Output of a DFT surrogate for known or invented materials (not simulated directly).

[ML-HSE] monoclinic CoK2P4O12 (Cc): predicted smallest direct band-gap energy E_g,dir = 5.1 eV
[ML-r2SCAN+rVV10] C4H14F4N2Pb (P-1): predicted smallest direct band-gap energy E_g,dir = 4.7 eV
[ML-HSE] tetragonal V3Nb2K20H5Br20 (I4/m): predicted smallest direct band-gap energy E_g,dir = 2.6 eV
[ML-r²SCAN] tetragonal NdMnO4 (neodymium manganese oxide) (I41/amd) (remark: 4f levels left out): predicted smallest direct band-gap energy E_g,dir = 1.6 eV
[ML-r2SCAN+rVV10] hexagonal Y4Tm6Sn5Se25 (yttrium thulium tin selenide) (P-6m2) (remark: 4f levels left out): predicted smallest direct band-gap energy E_g,dir = 0.7 eV
[ML-HSE] Mn2GaAl3O8 (R-3m): predicted smallest direct band-gap energy E_g,dir = 4.2 eV
[ML-r2SCAN+U] Na2NiPdCl8 (Cmmm): predicted smallest direct band-gap energy E_g,dir = 1.0 eV
[ML-r2SCAN+rVV10] tetragonal SnThSrP2SO8 (P42/mbc): predicted smallest direct band-gap energy E_g,dir = 3.3 eV
[ML-HSE] CuPS3 (P42/mnm): predicted smallest direct band-gap energy E_g,dir = 2.5 eV
[ML-r²SCAN] orthorhombic CaAgScSe3 (calcium silver scandium selenide) (Cmcm): predicted smallest direct band-gap energy E_g,dir = 1.4 eV
[ML-r2SCAN+rVV10] In4Hg2Se8S (P21/m): predicted smallest direct band-gap energy E_g,dir = 0.9 eV
[ML-HSE] Na2Si3O7 (C2/c): predicted smallest direct band-gap energy E_g,dir = 6.7 eV
[ML-r2SCAN+rVV10] rhombohedral Al2PbSb2O7 (R32): predicted smallest direct band-gap energy E_g,dir = 3.9 eV
[ML-r2SCAN+U] monoclinic MgVF5 (magnesium vanadium fluoride) (P21/c): predicted smallest direct band-gap energy E_g,dir = 1.8 eV
[ML-r2SCAN+rVV10] triclinic ScInHgTe4 (scandium indium mercury telluride) (P-1): predicted smallest direct band-gap energy E_g,dir = 0.8 eV
[ML-r2SCAN+rVV10] tetragonal Zn2AgBTe4 (I-42m): predicted smallest direct band-gap energy E_g,dir = 1.6 eV
[ML-r2SCAN+rVV10] triclinic C13H13CuN2O2S (P-1): predicted smallest direct band-gap energy E_g,dir = 1.4 eV
[ML-r2SCAN+rVV10] trigonal TmGa2H6 (thulium gallium hydride) (P-3) (remark: 4f levels left out): predicted smallest direct band-gap energy E_g,dir = 1.8 eV
[ML-r²SCAN] monoclinic Zn3Cu3P4O16 (P21/c): predicted smallest direct band-gap energy E_g,dir = 1.5 eV
[ML-r2SCAN+rVV10] tetragonal PbIn2Al4Se8 (lead indium aluminum selenide) (P422): predicted smallest direct band-gap energy E_g,dir = 1.6 eV
[ML-HSE] cubic ZnBeC2O6 (Pa-3): predicted smallest direct band-gap energy E_g,dir = 6.7 eV
[ML-r2SCAN+U] rhombohedral NiCuPb2O6 (nickel copper lead oxide) (R-3): predicted smallest direct band-gap energy E_g,dir = 0.5 eV
[ML-r²SCAN] triclinic Mg8HgWO11 (magnesium mercury tungsten oxide) (P1): predicted smallest direct band-gap energy E_g,dir = 1.0 eV
[ML-r2SCAN+U] tetragonal NiMnZrO4 (nickel manganese zirconium oxide) (P4322): predicted smallest direct band-gap energy E_g,dir = 2.5 eV